Surrogate-model predictions (not first-principles results):

Within ML-r²SCAN, a-SiO2/a-HfO2 (oxide layer: 50% In + 50% Nb) (remark: a learned potential made the glass; this method failed a lab check; the HfO2 is largely crystalline) is found to have a Vth shift of -0.14 V.
Within ML-r²SCAN, amorphous SiO2/HfO2 with a dipole layer of Na oxide (remark: a learned potential made the glass; this method failed a lab check; the HfO2 is largely crystalline) is found to have a Vth shift of -1.63 V.
a-SiO2/a-HfO2 (oxide layer: 75% In + 25% V) was studied in ML-r²SCAN (remark: a learned potential made the glass; this method failed a lab check; the HfO2 is largely crystalline), where its Vth shift equals -0.13 V.
a-SiO2/a-HfO2 (oxide layer: 75% Lu + 25% Al) was studied in ML-r²SCAN (remark: a learned potential made the glass; this method failed a lab check; the HfO2 is largely crystalline), where its Vth shift equals -0.18 V.